Approximate values from a learned model for real and hypothetical materials:

ML-r2SCAN with HSE06 band edges run on trigonal Ra4AgAuO6 (radium silver gold oxide) (P321), antisite Ag on the Ra sublattice (remark: further charges may be stable) finished: trap level Et − Ev (0/+) = 0.33 eV
ML-DD-RSH-CAM run on monoclinic Ca2Ge3O8 (C2/m), interstitial H (remark: further charges may be stable) finished: trap level Et − Ev (0/+) = 6.09 eV
ML-HSE06 run on orthorhombic BaLu2O4 (barium lutetium oxide) (Pnma), substitutional Mg impurity at the Lu site (remark: further charges may be stable) finished: trap level Et − Ev (0/+) = 0.38 eV
ML-DD-RSH-CAM run on trigonal Ba-Mg-Bi compound BaMg5Bi4 (P-3m1), substitutional Al impurity at the Mg site (remark: further charges may be stable) finished: trap level Et − Ev (0/+) = 0.55 eV